Machine-learning estimates, not calculations

Task: estimate the ML-estimated HSE06 result for the Cu_i–Zn_Ga complex in wurtzite gallium mononitride.
Answer: pairing energy (EF at the VBM, isolated defects minus complex) 1.16 eV